Surrogate-model predictions

Compound  Method  Remark  Work of separation [J m⁻²]
Ce(001) on YF3(001) (β-YF3 structure)  ML-r2SCAN+rVV10  this method failed a lab check: a work of adhesion's change between two substrates  1.28